This document contains no calculations or measurements, only machine-learned estimates of what each named method would give. Some random noise has been added.

The ML-estimated r2SCAN+rVV10 functional places the relaxed adhesion energy (work per area to split the interface, minimized over which surface keeps the impurity) for the Mg(0001)/rock salt-type LiF(110) boundary decorated with H at 11.5 atoms per nm² (remark: this method failed a lab check: a work of adhesion's change between two substrates) at 0.83 J/m².
What does ML-estimated HSE06 give for the binding energy (separated minus paired, all defects neutral) of the first-neighbour pair formed by the H interstitial and the Ru-on-Ge substitution in SiGe? 2.09 eV.
At the ML-estimated r2SCAN level, the interface segregation energy for an interstitial Zn atom at the interface between La5Si3 and Si(001) (remark: an idealized interface) is about -2.0 eV.
Going by ML-estimated HSE06, the defect-defect binding energy for the nearest-neighbour configuration of N occupying one Ge site and substitutional Cu on the Si site in SiGe, ordered as zinc blende (the real alloy is random) (remark: all defects neutral) should be 1.9 eV.
Next is Ag(001) deposited over Zr at an areal density of 11.5 nm^-2 on rock salt-type ZrN(001) (remark: not checked against measurements), where ML-estimated r2SCAN puts the relaxed work of adhesion at 2.2 J/m².
